Learned estimates of DFT results for real and hypothetical materials (not calculations)

We ran ML-hybrid DFT (HSE06) on C8H10AcLiO10 (P-1) and found that its predicted band gap is 5.89 eV.

We ran ML-hybrid DFT (HSE06) on Sr2PI (R-3m) and found that its predicted band gap is 2.30 eV.

When LiB2MoS4O3 (P1) is calculated with ML-hybrid DFT (HSE06), the predicted band gap is 1.72 eV.

When orthorhombic Ba2GeO3 (Pnma, no. 62) is calculated with ML-hybrid DFT (HSE06), the predicted band gap is 3.39 eV.

When MnV2Te4 (C2/m) is calculated with ML-hybrid DFT (HSE06), the predicted band gap is 0.00 eV.

When Rb2La2NpS6 (C2/m) is calculated with ML-hybrid DFT (HSE06), the predicted band gap is 2.98 eV.

When monoclinic La6PtS5 (C2/m, no. 12) is calculated with ML-hybrid DFT (HSE06), the predicted band gap is 0.00 eV.

We ran ML-hybrid DFT (HSE06) on cubic Sr7GdIn14Sn8Ir (F-43m, no. 216) and found that its predicted band gap is 0.00 eV.

When orthorhombic Al(SeH)Se (Pca21, no. 29) is calculated with ML-hybrid DFT (HSE06), the predicted band gap is 3.66 eV.

When monoclinic Cu3Te2SbNd6 (C2/m, no. 12) is calculated with ML-QSGW (remark: 4f levels left out), the predicted band gap is 0.06 eV.

When tetragonal CaMgW2O8 (P-4n2, no. 118) is calculated with ML-PBE0, the predicted band gap is 6.51 eV.

We ran ML-hybrid DFT (HSE06) on orthorhombic Na3SI (Pnma, no. 62) and found that its predicted band gap is 3.45 eV.

When triclinic K3Ba8Ca3Hg3Bi7As2 (P-1, no. 2) is calculated with ML-hybrid DFT (HSE06), the predicted band gap is 0.96 eV.

We ran ML-hybrid DFT (HSE06) on tetragonal Mg4P2Te (I-4m2, no. 119) and found that its predicted band gap is 2.27 eV.

When orthorhombic Na3SmSb2 (Cmce, no. 64) is calculated with ML-hybrid DFT (HSE06) (remark: 4f levels left out), the predicted band gap is 0.90 eV.

When orthorhombic CaCuN (Cmcm, no. 63) is calculated with ML-hybrid DFT (HSE06), the predicted band gap is 1.04 eV.